Surrogate-model predictions for possibly hypothetical materials:

[ML-r2SCAN+rVV10 with HSE06 band edges] P63/mmc Ti3Al(10-10) on I222 Ag2BaSnSe4(010) (remark: this method failed a lab check): hole barrier = 0.26 eV
[ML-r2SCAN+U] Cr7AlO12 [P3]: lead of parallel spins over the best other order = -59 meV per magnetic atom
[ML-r2SCAN+U] Mg2Pb2CuFeO6 [Pnc2]: distance to the next valence band of its spin = 0.042 eV
[ML-r2SCAN+rVV10] 48.1In2O3–26.7ZrO2–25.2WO3 glass (mol%) (remark: a learned potential made the glass): mean bond length = 2.105 Å